amorphous Nb24N45C31 at 2.477 g/cm³ by ML-r2SCAN+rVV10 (remark: a learned potential made the glass) → ΔE_form -0.53 eV per atom
amorphous Si–Al–Hf–O–N (15.4 at.% Si, 12.4 at.% Al, 9.7 at.% Hf, 50 at.% O and 12.5 at.% N) by ML-r2SCAN+rVV10 (remark: a learned potential made the glass) → Young's modulus of elasticity 132 GPa